- Rb2NpFe2I10 (space group P422): ML-r2SCAN+U distance to the next valence band of its spin 0.00 eV
- Pu₂NCl₃ (space group C2/m): ML-r2SCAN+rVV10 distance to the next valence band of its spin 0.02 eV
- Cr₃Zr₄(PO₄)₆ (space group P-1): ML-r2SCAN+U distance to the next valence band of its spin 0.09 eV
- Zn₂Ga₃FeSi₂O₁₂ (space group Cc): ML-DFT (r2SCAN) distance to the next valence band of its spin 0.00 eV
- Sr3BiRuSbO9 (space group P-3m1): ML-r2SCAN+U distance to the next valence band of its spin 0.36 eV
- K3Sr2NpO6 (space group C2/m): ML-DFT (r2SCAN) distance to the next valence band of its spin 0.56 eV
- RbCs₆OsS₆ (space group R-3m): ML-DFT (r2SCAN) distance to the next valence band of its spin 0.09 eV
- ordered Sr₀.₈Ca₁.₂PaCrO₆ (space group P2₁/c): ML-r2SCAN+U distance to the next valence band of its spin 0.00 eV